According to ML-DFT-r2SCAN, Ge<sub>7</sub>O<sub>16</sub>Ti in Cmmm has a clamped-ion dielectric permittivity ε(∞) of 4.36.
According to ML-HSE06, on the structure from r²SCAN+D4, AsSe in Pnma has an ion-clamped dielectric constant from the HSE06 hybrid functional of 11.1.
At the ML-DFT-HSE06 level, Ni<sub>2</sub>O<sub>12</sub>OsRhSr<sub>5</sub> in P-1 shows a clamped-ion dielectric permittivity ε(∞) of 6.34.
According to ML-DFT-r2SCAN, As<sub>2</sub>Hg in P4<sub>3</sub>2<sub>1</sub>2 has a clamped-ion dielectric permittivity ε(∞) of 14.6.
According to ML-DFT-r2SCAN, MgBe3Se4 in P-43m has a r2SCAN high-frequency relative permittivity of 5.26.
At the ML-r²SCAN+U and HSE06 level, Sr4FeAsO8 in Cmmm shows a clamped-ion dielectric permittivity ε(∞) of 3.97.
According to ML-DFT-r2SCAN, Nb<sub>2</sub>O<sub>23</sub>Pa<sub>3</sub>Rh<sub>3</sub>Sr<sub>6</sub> in C2/c has a clamped-ion dielectric permittivity ε(∞) of 5.72.
At the ML-DFT-HSE06 level, Sr3Ca6Mo2WO18 in P1 shows a clamped-ion dielectric permittivity ε(∞) of 3.78.
At the ML-r²SCAN+U+rVV10 and HSE06 level, Mn(NH<sub>3</sub>)<sub>2</sub>C<sub>2</sub>O<sub>4</sub> in P4mm shows a clamped-ion dielectric permittivity ε(∞) of 2.38.
According to ML-DFT-r2SCAN, InLaSe<sub>3</sub> in C2/c has a r2SCAN high-frequency relative permittivity of 7.27.
According to ML-DFT-r2SCAN, Al<sub>8</sub>P<sub>7</sub>Sb in F-43m has a r2SCAN high-frequency relative permittivity of 7.77.
According to ML-DFT-HSE06, Ba<sub>7</sub>O<sub>21</sub>Si<sub>6</sub>Zr in R-3 has a clamped-ion dielectric permittivity ε(∞) of 2.95.
At the ML-DFT-r2SCAN level, InKSe<sub>2</sub> in R-3m shows a r2SCAN high-frequency relative permittivity of 6.00.
At the ML-DFT-HSE06 level, Ga<sub>2</sub>PbS<sub>4</sub> in Fddd shows a clamped-ion dielectric permittivity ε(∞) of 6.43.
According to ML-DFT-HSE06, O<sub>2</sub>PbSe<sub>3</sub>Tl<sub>2</sub> in Pa-3 has a clamped-ion dielectric permittivity ε(∞) of 8.9.
According to ML-r²SCAN and r²SCAN+rVV10, C<sub>6</sub>H<sub>6</sub>Mn<sub>2</sub>O<sub>6</sub> in C2/m has a clamped-ion dielectric permittivity ε(∞) of 2.96.
According to ML-DFT-HSE06, GaInMgTe<sub>4</sub> in I-4 has a clamped-ion dielectric permittivity ε(∞) of 7.42.
At the ML-r²SCAN+U and HSE06 level, Rb2Co(H2Cr2O7)2·2H2O in P-1 shows a clamped-ion dielectric permittivity ε(∞) of 2.99.
At the ML-r²SCAN+U and HSE06 level, CrK<sub>2</sub>O<sub>4</sub>Rb in Cmmm shows a clamped-ion dielectric permittivity ε(∞) of 2.71.
According to ML-DFT-HSE06, AgO<sub>4</sub>TeV in Pnma has a clamped-ion dielectric permittivity ε(∞) of 5.04.
According to ML-DFT-HSE06, MgC2 in P42/mnm has a clamped-ion dielectric permittivity ε(∞) of 3.61.
At the ML-DFT-r2SCAN level, NdGd3(BO3)4 in R32 shows a clamped-ion dielectric permittivity ε(∞) of 3.36.
According to ML-HSE06, on the structure from r²SCAN+U, NdYMo2O8 in P21/m has a clamped-ion dielectric permittivity ε(∞) of 4.57.
At the ML-DFT-HSE06 level, MgO<sub>4</sub>Sc<sub>2</sub> in Cmcm shows a clamped-ion dielectric permittivity ε(∞) of 3.89.